ML-r2SCAN+rVV10 predicts that cubic Cs₂SrCdBr₆ (space group Fm-3m, #225) has an effective hole mass of 1.63 m₀.